Estimated by a model fitted to DFT

formula  space group  case  functional  association energy for (As$_{\mathrm{Si}}$–N$_{\mathrm{i}}$)$^{-4}$ formed from As$_{\mathrm{Si}}^{-1}$ + N$_{\mathrm{i}}^{-3}$ (> 0 is attractive) [eV]
beta-N$_{4}$Si$_{3}$  No. 176  native N interstitial paired with substitutional As on the Si site  estimated DFT-HSE06  0.03